Surrogate-model predictions

| crystal | space group | system | theory | result |
|---|---|---|---|---|
| monoclinic HfO2 | - | 1NN complex of the Na_Hf substitutional defect with Re on the Hf sublattice | ML-HSE06 | binding energy for E_F pinned at the conduction band's bottom -1.16 eV |
| silicon | - | Ag on Si's site next to Se on Si's site | ML-HSE06 | Fermi-level-dependent binding energy at the valence band's top 1.08 eV |
| alpha-Al2O3 | R-3c | Zn substituting for Al as a nearest neighbour of one In atom in place of a host Al atom | estimated HSE06 | neutral-state association energy 0.1 eV |
| 3C-SiC | - | S_C-Sb_C pair | surrogate HSE06 | binding energy at E_F = mid-gap -0.99 eV |
| wurtzite gallium mononitride | - | pair made of antimony incorporated on the gallium sublattice and interstitial vanadium | ML-predicted HSE06 | binding energy (positive if they attract) (Sb_Ga(+2) + vanadium_i(+2) → Sb_Ga–vanadium_i(+4)) -1.64 eV |
| wurtzite AlN | P63mc | complex of silver on the aluminum site and a hydrogen atom at an interstitial site | ML-HSE06 | binding energy (positive if they attract) (Fermi level at the conduction band's bottom) -0.75 eV |